Estimates for ideal, clean interfaces

Within ML-estimated r2SCAN+rVV10, the interface between TiAl(101) and rutile-structured IrO2(101) (remark: this method has passed no lab check, and failed one on pairs that react) is found to have a work of separation (WoS) of 5.2 J/m2.

a Hf(10-10)/CaWO4(112) junction was studied in ML-estimated r2SCAN+rVV10 (remark: this method failed a lab check: work of separation), where its work of interfacial separation equals 2.4 J/m2.

an Yb(100)/NbGa3(001) junction was studied in ML-estimated r2SCAN+rVV10, where its work of interfacial separation equals 2.4 J/m2.

a Be(0001)/LuPd(111) junction was studied in ML-estimated r2SCAN+rVV10, where its work of interfacial separation equals 3 J/m2.

Fm-3m Na2Se(110) on F-43m InP(110) was studied in ML-estimated r2SCAN+rVV10, where its work of interfacial separation equals 0.5 J/m2.

Within ML-estimated r2SCAN+rVV10, R-3 CaSnO3(0001) on P21/m ZrSe3(001) is found to have a work of interfacial separation of 0.4 J/m2.

a HfN(100)/Tl2PtCl6(100) junction was studied in ML-estimated r2SCAN+rVV10 (remark: this method failed a lab check: work of separation), where its work of interfacial separation equals 1 J/m2.

Within ML-estimated r2SCAN+rVV10, Cmcm BaPd(010) on P6/mmm NbAu2(10-10) is found to have a work of interfacial separation of 2.3 J/m2.